These calculated values have been blurred a little, so none is exact

Calculations on the strontium–carbon complex ($\mathrm{Sr_{Hf}}$–$\mathrm{C_{O}}$) in ferroelectric orthorhombic hafnium oxide with approximate HSE06 yield a binding energy (positive if they attract) (C_O(+2) + Sr_Hf(-2) → C_O–Sr_Hf(0)) of 1.28 eV.